Predictions of a model fitted to DFT for known or invented materials:

[ML-r²SCAN] FLuO₃Te (P2₁/c): r2SCAN gap without the coupling = 4.09 eV
[ML-HSE06] C13H7O3Se (P21): estimated least direct gap = 2.64 eV